Machine-learning estimates, not calculations

- 4H-SiC, tin-on-silicon substitution complexed with a vanadium-on-silicon substitution: surrogate HSE binding energy (positive if they attract) (Sn_Si(0) + vanadium_Si(0) → Sn_Si–vanadium_Si(0)) 0.09 eV
- wurtzite GaN, Cr_i-Na_i pair: ML-HSE06 fixed-charge binding energy (q = +2) -0.21 eV
- alpha-Al2O3 [R-3c], F occupying one O site paired with Ta on the Al sublattice at nearest-neighbour distance: surrogate HSE06 (remark: shallow levels aren't counted) -2/-3 thermodynamic level (from VBM) 7.35 eV
- monoclinic HfO2, Sn on Hf's site next to interstitial Mn: ML-predicted HSE06 (remark: shallow levels aren't counted) location of ε(+5/+4) above the valence band edge 0.63 eV
- HfZrO4 [Pc], W in place of one Hf atom beside substitutional Sb on the Hf sublattice, an ordered alloy: estimated HSE06 (remark: shallow levels aren't counted) +1/-1 ionization level above the VBM 3.93 eV
- AlN, Mn on interstitial sites carrying total charge +3, wurtzite: ML-predicted r2SCAN hopping barrier for long-range diffusion 2.04 eV
- diamond-cubic Ge [Fd-3m], Si on the Ge sublattice adjacent to Zn at a site normally held by Ge: ML-HSE06 binding energy with pair and constituents neutral -0.05 eV
- sinoite (Si2N2O), interstitial hydrogen atom neighboring an interstitial vanadium atom: surrogate HSE06 complex binding energy for H_i^+1 + vanadium_i^+2 → (H_i–vanadium_i)^+3 (energy released on pairing) -1.07 eV